Estimated by a model fitted to DFT

Within ML-estimated HSE06, the first-neighbour pair formed by the Hf_i defect and the Cr_i defect in baddeleyite-type HfO2 (remark: shallow levels aren't counted) is found to have a transition level below conduction band (0/-1) of 0.56 eV.

Within ML-HSE06, substitutional Lu on the Al site and C at a site normally held by O side by side in θ-Al2O3 is found to have a binding energy for E_F pinned at mid-gap of -0.07 eV.

N on O's site next to P on Ga's site in β-Ga2O3 was studied in ML-estimated HSE06 (remark: shallow levels aren't counted), where its +3/+2 level below the conduction band minimum equals 3.35 eV.

Ba replacing a Zr atom next to Sr in place of one Zr atom in monoclinic ZrO2 was studied in ML-predicted HSE06 (remark: shallow levels aren't counted), where its location of ε(0/-2) above the valence band edge equals 1.59 eV.